Estimated by a model fitted to DFT

ML-DFT-HSE06 predicts that Hf on W's site next to interstitial O in 2H-WS2 (space group P63/mmc) (remark: shallow levels aren't counted) has a (0/1−) level relative to the valence band maximum of 0.39 eV.
ML-estimated DFT-HSE06 predicts that the (v_La + Nb_La) complex in hexagonal lanthanum oxide has an Eb (positive = bound) for (Nb_La-v_La)⁴⁻ formed from Nb_La¹⁻ + v_La³⁻ of -0.02 eV.
ML-predicted DFT-HSE06 predicts that the (Se_N + As_N) complex in h-boron nitride (space group No. 194) has an Eb (positive = bound) for (As_N-Se_N)¹⁺ formed from As_N⁰ + Se_N¹⁺ of -0.02 eV.
ML-estimated DFT-HSE06 gives the (Sc_In + Fe_In) complex in bixbyite indium oxide (remark: shallow levels aren't counted) a (0/1−) level relative to the valence band maximum of 2.5 eV.
ML-DFT-HSE06 predicts that the (F_i + In_Zn) complex in zinc-blende ZnSe (space group No. 216) has an Eb (positive = bound) for (In_Zn-F_i)⁰ formed from In_Zn¹⁺ + F_i¹⁻ of 0.55 eV.
ML-DFT-HSE06 predicts that Nb on Si's site next to Y on Si's site in Si2N2O (space group Cmc21) has an Eb (positive = bound) for neutral pair from neutral constituents of 3.01 eV.
ML-estimated DFT-HSE06 gives an interstitial vanadium atom paired with Mg incorporated on the Hf sublattice in hafnon (hafnium silicate) (remark: shallow levels aren't counted) a (2−/3−) level relative to the valence band maximum of 6.87 eV.
ML-DFT-HSE06 predicts that C on O's site next to interstitial K in monoclinic HfO2 (space group P21/c) (remark: shallow levels aren't counted) has a (4+/2+) level relative to the valence band maximum of 2.61 eV.
estimated DFT-r2SCAN predicts that diffusion of interstitial Mn in ordered zinc-blende Si0.5Ge0.5 (space group No. 216) (q = +3) has a migration barrier of 0.87 eV.
surrogate DFT-HSE06 predicts that Lu on Si's site next to Pd on C's site in 3C-SiC (space group F-43m) has an Eb (positive = bound) for (Lu_Si-Pd_C)²⁺ formed from Lu_Si⁰ + Pd_C²⁺ of 1.92 eV.
ML-DFT-HSE06 predicts that the (Na_i + Fe_i) complex in alpha-quartz silica has an Eb (positive = bound) for (Fe_i-Na_i)³⁺ formed from Fe_i²⁺ + Na_i¹⁺ of -1.72 eV.
ML-DFT-HSE06 gives the (Cl_i + Si_C) complex in carbon (space group No. 227) an Eb (positive = bound) for (Si_C-Cl_i)¹⁻ formed from Si_C⁰ + Cl_i¹⁻ of 0.58 eV.
ML-DFT-r2SCAN gives diffusion of interstitial Cr in rhombohedral yttrium oxyfluoride (space group No. 166) (q = +2) a migration barrier of 1.94 eV.
ML-DFT-HSE06 gives an interstitial vanadium atom paired with Ag incorporated on the Ga sublattice in wurtzite gallium nitride (space group No. 186) an Eb (positive = bound) for neutral pair from neutral constituents of 5.27 eV.
ML-predicted DFT-HSE06 gives the (Lu_Ti + La_Ti) complex in anatase (titanium dioxide) (remark: shallow levels aren't counted) a (2+/1+) level's depth below the conduction band minimum of 2.9 eV.
estimated DFT-HSE06 predicts that Ag on Zn's site next to interstitial Cu in wurtzite ZnO (space group P63mc) (remark: shallow levels aren't counted) has a (1+/0) level relative to the valence band maximum of 1.39 eV.